Estimated by a model fitted to DFT

monoclinic HfO2, As on Hf's site next to Sc on Hf's site by ML-predicted HSE06 → binding energy with pair and constituents neutral 3.31 eV
diamond, interstitial H paired with an extra, interstitial Ni atom by estimated HSE06 → pair binding energy (H_i(0) + Ni_i(0) → H_i–Ni_i(0)) 1.41 eV
GaSb, Ta(i)^+2, zinc-blende by estimated r2SCAN → diffusion barrier 1.52 eV
hexagonal La2O3, substitutional C on the La site and an extra Na atom between lattice sites side by side by ML-predicted HSE06 → binding energy of the neutral pair 2.66 eV
ZB GaAs, nitrogen in place of one arsenic atom beside substitutional silver on the gallium sublattice by ML-estimated HSE06 → binding energy with the Fermi level at the valence band's top 0.47 eV
germanium, Sb on the Ge site paired with a Ge vacancy in charge state -2 by surrogate r2SCAN → migration barrier 0.92 eV
monoclinic ZrO2, one Na atom in place of a host Zr atom and an extra O atom between lattice sites side by side by ML-HSE06 → binding energy of the complex formed via Na_Zr(-1) + O_i(0) → Na_Zr–O_i(-1) 1.34 eV
SiC (space group F-43m), O on the Si site paired with a Si vacancy with charge +2, 3C by ML-estimated r2SCAN → energy barrier for diffusion (excluding formation) 7.38 eV
α-Al2O3, complex of Sn at an Al site and a Ni atom at an interstitial site by surrogate HSE06 → binding energy evaluated at the valence band's top -1.6 eV
zinc-blende ZnTe, F_i interstitial beside gallium in place of one zinc atom by ML-predicted HSE06 → energy gain upon Ga_Zn(+1) + F_i(-1) → Ga_Zn–F_i(0) 0.51 eV
cubic Y2O3 (space group Ia-3), B substituting for Y paired with interstitial F by ML-predicted HSE06 → binding energy (positive if they attract) (B_Y(-1) + F_i(-1) → B_Y–F_i(-2)) 0.18 eV
α-quartz SiO2 (space group P3221), 1NN complex of the V_Si defect with an extra H atom between lattice sites by ML-estimated HSE06 (remark: shallow levels aren't counted) → transition level above valence band (-2/-3) 5.36 eV
2H-WSe2, Be on the W site paired with a Sn_W substitution by surrogate HSE06 → binding energy for E_F pinned at the valence band's top 0.63 eV
cubic InP (space group F-43m), substitutional Mn on the In site with the Al_In substitutional defect as its nearest neighbour by ML-HSE06 → neutral binding energy 0.02 eV
GeO2, Ca_Ge + V_Ge complex with charge -6, rutile by ML-estimated r2SCAN → activation energy for migration 2.46 eV
wurtzite GaN (space group P63mc), Hf occupying one Ga site with Ca substituting for Ga as its nearest neighbour by surrogate HSE06 → complex binding energy for total charge +1 0.24 eV